Estimates for ideal, clean interfaces

magnesium diboride (101̄0) (P6/mmm) on a chromium germanium telluride (0001) (R3̄) substrate was studied in ML-r2SCAN+rVV10 (remark: this method failed a lab check: work of separation), where its work of separation equals 1.27 J/m².
Within ML-r2SCAN+rVV10, Pm-3m CoGa(110) on P63mc CdS(11-20) (remark: this method failed a lab check: work of separation) is found to have a work of separation of 0.92 J/m².
Within ML-r2SCAN+rVV10, ZrW₂ (100) (Fd3̄m) on a cesium chloride (100) (Pm3̄m) substrate (remark: this method failed a lab check: work of separation) is found to have a work of separation of 0.9 J/m².
carbon (0001) (P6₃/mmc) on a calcium peroxide (001) (I4/mmm) substrate was studied in ML-r2SCAN+rVV10 (remark: this method failed a lab check: work of separation), where its work of separation equals 0.32 J/m².
Within ML-r2SCAN+rVV10, P63/mcm Sc5Ge3(10-11) on R-3m Bi2Te3(0001) (remark: this method failed a lab check: work of separation) is found to have a work of separation of 1.52 J/m².
silver bromide (100) (Fm3̄m) on a cadmium sulfide (101̄0) (P6₃mc) substrate was studied in ML-r2SCAN+rVV10, where its work of separation equals 0.57 J/m².
Within ML-r2SCAN+rVV10, Fm-3m TaN(100) on Fm-3m Rh(111) is found to have a work of separation of 4.38 J/m².
Within ML-r2SCAN+rVV10, Cmcm YGe3(010) on Fd-3m LaRu2(111) is found to have a work of separation of 2.83 J/m².
Within ML-r2SCAN+rVV10, Nb₃Au (100) (Pm3̄n) on a platinum ditelluride (0001) (P3̄m1) substrate is found to have a work of separation of 2.21 J/m².
Within ML-r2SCAN+rVV10, iridium (001) in contact with potassium chloride (110) (rock salt structure) (remark: this method failed a lab check: a work of adhesion's change between two substrates) is found to have a work of separation of 0.65 J/m².
Pnma MoO3(100) on Fm-3m CaSe(100) was studied in ML-r2SCAN+rVV10, where its work of separation equals 0.42 J/m².
thallium (101̄1) (P6₃/mmc) on an osmium diantimonide (101) (Pnnm) substrate was studied in ML-r2SCAN+rVV10 (remark: this method failed a lab check: work of separation), where its work of separation equals 1.38 J/m².
Within ML-r2SCAN+rVV10, CuZn (110) in contact with dinickel boride (112) (CuAl2 structure) (remark: this method has passed no lab check, and failed one on pairs that react) is found to have a work of separation of 3.39 J/m².
Within ML-r2SCAN+rVV10, YZn (100) (Pm3̄m) on a Ba₄As₂O (110) (I4/mmm) substrate (remark: this method failed a lab check: work of separation) is found to have a work of separation of 1.1 J/m².
Within ML-r2SCAN+rVV10, LiGa (110) (Fd3̄m) on a lanthanum yttrium oxide (001) (Pnma) substrate (remark: this method failed a lab check: work of separation) is found to have a work of separation of 1.51 J/m².
ytterbium (110) (Fm3̄m) on a TiGa₃ (112) (I4/mmm) substrate was studied in ML-r2SCAN+rVV10, where its work of separation equals 1.82 J/m².